* Ba2Sn3O8 (P63mc, No. 186): ML-DFT (r2SCAN) largest shear thickness coupling k2 2.7 %